# ML estimates for real and hypothetical materials (not first-principles results)

Task: estimate the ML-r2SCAN and r2SCAN+rVV10 result for SnCuScTe2S (Cmcm).
Answer: total (electronic + ionic) dielectric constant 64

Q: What does ML-DFT-r2SCAN give for Cs₂CaTe₂ (#72)?
A: The total (electronic + ionic) dielectric constant is 8.